Machine-learning estimates, not calculations

Mo2GaC(0001) deposited on MoSe2(0001); ML-r2SCAN+rVV10 (remark: this method failed a lab check: work of separation); work of separation: 1.5 J/m²
Fm-3m Al(111) on Imma Zn2SnO4(100) [spinel (110)]; ML-r2SCAN+rVV10 (remark: this method failed a lab check: work of separation); work of separation: 1.8 J/m²
Ni3Se2(01-12) deposited on CoPt(100); ML-r2SCAN+rVV10; work of separation: 2.3 J/m²
trigonal La2O3(0001) deposited on InVO4(010); ML-r2SCAN+rVV10; work of separation: 0.8 J/m²
La(001)/MgCO3(10−14); ML-r2SCAN+rVV10 (remark: this method failed a lab check: a work of adhesion's change between two substrates); work of separation: 0.6 J/m²
KMgH3(100) deposited on GaP(110); ML-r2SCAN+rVV10; work of separation: 0.7 J/m²
TiPtSn(100) deposited on TmOI(001); ML-r2SCAN+rVV10; work of separation: 0.5 J/m²
Fddd Sc2Te3(001) on F-43m CdS(110); ML-r2SCAN+rVV10; work of separation: 1 J/m²
TaAs(001) deposited on Pb(100); ML-r2SCAN+rVV10; work of separation: 0.9 J/m²
CuAu3(100) deposited on Cu6Sn5(100); ML-r2SCAN+rVV10; work of separation: 2.4 J/m²
In(110) deposited on Ta2O5(110); ML-r2SCAN+rVV10 (remark: this method failed a lab check: work of separation); work of separation: 0.8 J/m²
I-42d CdGeAs2(110) on Fm-3m CaO(100); ML-r2SCAN+rVV10; work of separation: 0.5 J/m²
Cu(100) deposited on ZnSiAs2(100); ML-r2SCAN+rVV10 (remark: this method failed a lab check: work of separation); work of separation: 1.6 J/m²
CrB(010) deposited on Cu2CdSiTe4(001); ML-r2SCAN+rVV10 (remark: this method failed a lab check: work of separation); work of separation: 2.2 J/m²
Cmcm HfGe2(001) on Pnma TlAgTe(100); ML-r2SCAN+rVV10 (remark: this method failed a lab check: work of separation); work of separation: 0.9 J/m²
ZrB2(10-11) deposited on CdF2(110); ML-r2SCAN+rVV10 (remark: this method failed a lab check: work of separation); work of separation: 1.9 J/m²
I-42m Cu2ZnGeS4(110) on P-1 In4Sn3O12(100); ML-r2SCAN+rVV10; work of separation: 1 J/m²
I4/mmm La2BiO2(101) on F-43m GaP(100); ML-r2SCAN+rVV10 (remark: this method failed a lab check: work of separation); work of separation: 1.1 J/m²
Pd(100) deposited on CaPdF6(11-20); ML-r2SCAN+rVV10 (remark: this method failed a lab check: work of separation); work of separation: 1.2 J/m²
Pm-3n V3Sb(111) on Pm-3m YAg(111); ML-r2SCAN+rVV10; work of separation: 2.7 J/m²
ScGe2(010) deposited on BaNbO3(100); ML-r2SCAN+rVV10; work of separation: 1.9 J/m²
Nb3S4(10-10) deposited on CuSbS2(001); ML-r2SCAN+rVV10 (remark: this method failed a lab check: work of separation); work of separation: 1.2 J/m²
monoclinic MoTe2(001) deposited on BaS3(100); ML-r2SCAN+rVV10 (remark: this method failed a lab check: work of separation); work of separation: 0.3 J/m²
HfB2(0001) deposited on PtSb(10-10); ML-r2SCAN+rVV10; work of separation: 3.4 J/m²
Nb2AlC(10-10) deposited on LiPd(10-10); ML-r2SCAN+rVV10; work of separation: 2.6 J/m²
NbB(010) deposited on HfGe2(021); ML-r2SCAN+rVV10; work of separation: 3.7 J/m²
Hf(10-10) deposited on PtGe2(101); ML-r2SCAN+rVV10; work of separation: 3.6 J/m²
BaAg5(11-21) deposited on Pt2Ge3(100); ML-r2SCAN+rVV10; work of separation: 2 J/m²
Nb3Au(110) deposited on Ti5Te4(100); ML-r2SCAN+rVV10; work of separation: 2.1 J/m²
MgPd(100) deposited on ScPt(110); ML-r2SCAN+rVV10; work of separation: 3.1 J/m²
hexagonal Co(0001) deposited on Sb2Te3(0001); ML-r2SCAN+rVV10 (remark: this method failed a lab check: work of separation); work of separation: 1.3 J/m²
TiGa3(112) deposited on Sr2Si(001); ML-r2SCAN+rVV10 (remark: this method failed a lab check: work of separation); work of separation: 1.4 J/m²